# Estimates from a network trained on simulations for real and hypothetical materials

C6H3O4N2Cl (space group C2/c), C-site vacancy
functional: an ML model of the study of a defect (r²SCAN+rVV10, against HSE06's band edges, with one trapped carrier's self-interaction removed)
remark: further charges may be stable
defect's formation energy in mid-gap, under the growth that favours it: 0.72 eV

cubic Sc3InN (100)/trirutile ZnSb2O6 (100) interface
functional: ML-r²SCAN+rVV10 with HSE06 band edges
remark: this method failed a lab check
electron barrier: -0.57 eV